Neural-network predictions for possibly hypothetical materials (not first-principles results):

| Compound | Space group | Functional | Sound velocity v<sub>T</sub> (shear mode) [km/s] |
|---|---|---|---|
| BeGeSbP | I2<sub>1</sub>2<sub>1</sub>2<sub>1</sub> | ML-r2SCAN | 3.43 |
| Sb8Te3Se6S3 | C2/m | ML-r2SCAN+rVV10 | 1.71 |